| Crystal | Symmetry | Case | Method | Remark | Result |
|---|---|---|---|---|---|
| C2/m CuAl(001) on R-3m KSmS2(10-11) | - | - | ML-r²SCAN+rVV10 with HSE06 band edges | this method failed a lab check; 4f levels left out | n-type Schottky barrier height 0.69 eV |
| SrCa(CO3)2 | Pmc21 | Cl on O's site | ML-DFT-HSE06 | further charges may be stable | ε(0/-) − Ev 3.85 eV |